Estimated by a model fitted to DFT

1. HfZrO4 (Pc), Ta on Hf's site next to Ti on Zr's site, an ordered alloy: estimated HSE binding energy (positive if they attract) (Fermi level at the conduction band's bottom) -0.69 eV
2. monoclinic HfO2, pair made of an iodine-on-oxygen substitution and a niobium-on-hafnium substitution: surrogate HSE binding energy (positive if they attract) (I_O(+5) + Nb_Hf(+1) → I_O–Nb_Hf(+6)) -0.77 eV
3. GaAs, pair made of an arsenic-on-gallium antisite defect and an antimony-on-gallium substitution: estimated HSE binding energy (positive if they attract) (between neutral defects) 0.32 eV
4. h-BN (P63/mmc), pair made of a sodium-on-boron substitution and the boron self-interstitial: surrogate HSE binding energy (positive if they attract) (Na_B(0) + B_i(+2) → Na_B–B_i(+2)) 3.83 eV
5. wurtzite GaN (P63mc), Se on N's site next to Y on Ga's site: surrogate HSE binding energy (positive if they attract) (Fermi level at mid-gap) -0.18 eV
6. β-Ga2O3 (C2/m), pair made of a titanium-on-gallium substitution and hydrogen in an interstitial position: ML-HSE binding energy (positive if they attract) (Ti_Ga(+1) + H_i(+1) → Ti_Ga–H_i(+2)) -0.39 eV
7. cubic Sc2O3 (Ia-3), pair made of a magnesium-on-scandium substitution and potassium in an interstitial position: surrogate HSE binding energy (positive if they attract) (between neutral defects) 5.52 eV
8. diamond (C), pair made of a substitutional vanadium impurity and the carbon self-interstitial: ML-HSE binding energy (positive if they attract) (vanadium_C(0) + C_i(0) → vanadium_C–C_i(0)) 3.48 eV